Estimates, from a fitted model

compound | ML-estimated Poisson ratio
TiZnNi2P2 | 0.29
Ti3AlN2 | 0.22
Y1.8Gd1.2Fe5O12 | 0.30
Ag2Se0.9S0.1 [P2_12_12_1, no. 19] | 0.41
NaLa3C2N6 | 0.32
Mg0.982Cr0.018O2H2 | 0.17
Ir3Sn2 | 0.33
Ti3Si0.22Ge0.78C2 | 0.20